Machine-learning estimates, not calculations

ML-predicted HSE06 run on cubic Y2O3 (Ia-3), Zn_Y–Zr_Y pair finished: binding energy Eb for Zn_Y[0] + Zr_Y[+1] ⇌ (Zn_Y-Zr_Y)[+1] (energy released on pairing) = 0.29 eV
ML-predicted HSE06 run on Ge, Pt_Ge–Li_i pair finished: binding energy Eb for Pt_Ge[0] + Li_i[+1] ⇌ (Pt_Ge-Li_i)[+1] (energy released on pairing) = 0.3 eV
ML-predicted HSE06 run on InGaZnO4 (P2/m), K_Ga–V_Zn pair, an ordered alloy finished: binding energy Eb for K_Ga[-2] + V_Zn[-2] ⇌ (K_Ga-V_Zn)[-4] (energy released on pairing) = -0.92 eV
estimated HSE06 run on zinc-blende GaSb (F-43m), Sc on Ga's site next to a vacancy of Ga finished: binding energy Eb for neutral defects (energy released on pairing) = 0.26 eV